Estimated by a model fitted to DFT

monoclinic HfO2 (P2_1/c), Na-N pair (Na_Hf–N_i); estimated hybrid DFT (HSE06) (remark: shallow levels aren't counted); transition level above valence band (-4/-6): 4.26 eV
4H-SiC (P63mc), Ga on C's site next to P on C's site; ML-predicted hybrid DFT (HSE06) (remark: shallow levels aren't counted); transition level above valence band (+2/+1): 0.31 eV